Estimates, from a fitted model

Columns: ML-estimated band gap [eV]; ML-estimated optical dielectric constant; ML-estimated bulk modulus K [GPa]; ML-estimated coefficient of thermal expansion [10⁻⁶/K]
TbBrS$_{0.8}$O$_{0.2}$ | 3.41 4.6 36.7 17.9
La$_3$Si$_2$Te$_8$I | 1.28 9 33.0 15.3
Hf(AsO4)F | 5.50 3.0 84 5.1
TmAl$_{2.7}$Y$_{0.3}$C$_3$ | 1.15 10 151 7.7
Cu$_3$Sb$_{0.75}$Bi$_{0.25}$S$_4$ (I$\bar{4}$2m, #121) | 0.78 10 70 9.8
TbEuTa$_3$NO$_9$ | 1.95 5.3 200 5.2
Sr2Mg2Ga4O10 | 4.59 3.2 115 9.4
RbMg0.4Zn0.6F3 | 8.85 2.2 74 17.2